Throughout this document, values are a machine-learned model's estimates of what the named functional would produce, not calculations or measurements. Some random noise has been added.

[ML-HSE] The binding energy (isolated defects minus complex) for neutral pair from neutral constituents for the Ru–F complex (Ru<sub>i</sub>–F<sub>N</sub>) in hexagonal boron nitride is 4.2 eV.
Property: E_bind (> 0 is attractive) for neutral defects; system: C on O's site next to Si on O's site in anatase TiO2 (I41/amd); ML-HSE value: 1.7 eV.
The binding energy for neutral defects (isolated defects minus complex) that ML-HSE assigns to Ru substituting for Si complexed with an O monovacancy in tetragonal hafnium silicate (HfSiO4) (I4_1/amd, #141) is 4.74 eV.
Result for lithium incorporated on the boron sublattice neighboring lithium in an interstitial position (Li$_{\mathrm{B}}$–Li$_{\mathrm{i}}$) in zinc-blende BN, ML-HSE level, binding energy (positive if they attract) (between neutral defects): about 5.2 eV.
The predicted binding energy of the complex for neutral pair from neutral constituents (energy released on pairing) for a nearest-neighbor Ti$_{\mathrm{La}}$–V$_{\mathrm{La}}$ pair in A-lanthanum sesquioxide, using ML-HSE, is about 3.5 eV.
The table lists the ML-HSE binding energy (positive if they attract) (between neutral defects) for a lanthanum-for-titanium substitution adjacent to an yttrium-for-strontium substitution in antiferrodistortive SrTiO3 as 3.3 eV.
According to ML-HSE, the complex binding energy for neutral defects (isolated defects minus complex) for a Ru substitutional on Sn paired with Fe in an interstitial position in rutile SnO2 equals 2.3 eV.
Note on the niobium-antimony pair (Nb_Si–Sb_Si) in β-Si3N4 (P63/m): binding energy of the complex (> 0 is attractive) for neutral pair from neutral constituents with ML-HSE is 0.79 eV.
